Machine-learned estimates follow: all values approximate what the named method would give, and none is a calculation or measurement. Some random noise has been added.

Based on ML-estimated HSE, the binding energy (positive if they attract) (between neutral defects) for a complex of a chlorine atom occupying an oxygen lattice site and a magnesium atom occupying a silicon lattice site in sinoite (Si2N2O) is estimated at 6.05 eV.
Property: binding energy (positive if they attract) (between neutral defects); system: a pair made of interstitial Co and Al at the Mg position in rocksalt magnesium monoxide; ML-estimated HSE value: about 2.07 eV.
For a nickel atom occupying a hafnium lattice site neighboring a sulfur atom occupying an oxygen lattice site (Ni_{Hf}–S_{O}) in o-hafnium oxide (Pca21, orthorhombic), ML-estimated HSE gives the E_bind (neutral defects, isolated defects minus complex) as 2.1 eV.
Q: What is the ML-estimated HSE E_bind (positive if bound) for neutral pair from neutral constituents for interstitial Ni next to interstitial O in ZnTe (F-43m)? A: 1.6 eV.
The value we adopt for the ML-estimated HSE binding energy E_b (neutral pair from neutral constituents, positive if bound) of the Li-Pt pair (LiSc–PtSc) in C-type Sc2O3 is about 1.20 eV.
System: a complex of aluminum in an interstitial position and scandium in an interstitial position in cubic BAs (F-43m); functional: ML-estimated HSE; pairing energy (neutral pair from neutral constituents, > 0 is attractive): 1.2 eV.
At the ML-estimated HSE level, the pairing energy (> 0 is attractive) for neutral pair from neutral constituents for the hafnium–cobalt complex (Hf_{Zr}–Co_{i}) in ZrSiO4 (I41/amd) is 1.0 eV.
The value we adopt for the ML-estimated HSE E_bind (isolated defects minus complex) for neutral pair from neutral constituents of the complex formed by an interstitial F atom and an In atom occupying a Cd lattice site in zinc-blende CdTe is about 1.9 eV.
Result for an Ag_La-Agᵢ pair in rhombohedral perovskite LAO, ML-estimated HSE level, binding energy E_b (neutral defects, > 0 is attractive): 5.87 eV.
